Estimates, from a fitted model

For each compound: ML-estimated volume modulus [GPa]; ML-estimated formation enthalpy per atom [eV/atom]
La3AuO6: 130, -2.94
Sb(FeCu)2: 110, 0.02
SnSiSe: 50, -0.29
C12I10O: 12, 0.24
CsCdBr2.7I0.3: 18, -1.51
OTa2: 270, -1.38
Cs3HMo2O8: 22, -2.09
Ca3Cr2Si3O11.04S0.96: 130, -3.00
Ba3AuN: 28, -0.67
Mo2I3F21: 15, -1.94
GdCo: 65, -0.17
BaCo2O4: 100, -1.87
La4EuCoO9: 130, -3.36
SrSbO3: 130, -2.32
Tm0.6Sc0.4In2: 68, -0.51
RbSbF4: 17, -2.64
LaMn0.9Ga0.1O3 (Pnma): 140, -2.97
Ti3Al0.4Ga0.6: 110, -0.31
Mg4NbVO8: 150, -3.00
TaPO4: 78, -2.78
VZrRh2: 190, -0.54
AlLaNi: 74, -0.51
Ba2NiSO6 (R-3m): 78, -2.38
Cu(BrO3)2 (Pa-3): 25, -0.17
CaFe2O5Y (Pmma): 140, -2.62
Al2Cd3Ge3O12: 160, -2.21
VPdRu: 230, -0.22
PdB6: 210, -0.13
Rb24Al136 (Fd-3m): 52, -0.06
CoCa2(PO4)2: 78, -2.84
Ba2PtO4: 110, -2.14
Be0.92Fe0.08Te: 58, -0.45